Machine-learning estimates for materials that may not exist.

## cubic La-Pt-In compound LaPt4In (F-43m, cubic)
ML-r²SCAN results
plasma frequency ωp: 3.33 eV